Crystal  Space group  System  Functional  Remark  Result
MgLiP  P63/mmc  Mg on Li's site, in the growth that favours it most  ML-r2SCAN with HSE06 band edges  further charges may be stable  formation energy with the Fermi level at midgap 0.10 eV
SrAlON  Pca2₁  Caᵢ defect  an ML model of the study of a defect (r2SCAN, against HSE06's band edges)  further charges may be stable  ΔEf of the defect at midgap under optimal growth conditions for its formation 3.13 eV
Te  P3₁21  Clᵢ defect  an ML model of the study of a defect (r2SCAN+rVV10, against HSE06's band edges)  further charges may be stable  ΔEf of the defect at midgap under optimal growth conditions for its formation 1.70 eV
Si₃C₅  P4̄3m  P_{C} defect, growth conditions most conducive to defect formation  ML-r2SCAN with HSE06 band edges  further charges may be stable  formation energy with the Fermi level at midgap 1.67 eV
Li₂TaVO₄ (lithium tantalum vanadium oxide)  Pmma  Va_{Li} defect  an ML model of the study of a defect (r2SCAN+rVV10, against HSE06's band edges)  further charges may be stable  ΔEf of the defect at midgap under optimal growth conditions for its formation -0.55 eV
SiO₂  I4₁/amd  Oᵢ defect  an ML model of the study of a defect (r2SCAN, against HSE06's band edges)  further charges may be stable  ΔEf of the defect at midgap under optimal growth conditions for its formation 4.52 eV
Ca2Ge  Pnma  Ga on Ge's site, in the growth that favours it most  ML-r2SCAN with HSE06 band edges  further charges may be stable  formation energy with the Fermi level at midgap 0.17 eV
Al₄C₃ (aluminum carbide)  R3̄m  Sc_{C} defect  an ML model of the study of a defect (r2SCAN+rVV10, against HSE06's band edges)  further charges may be stable  ΔEf of the defect at midgap under optimal growth conditions for its formation 4.62 eV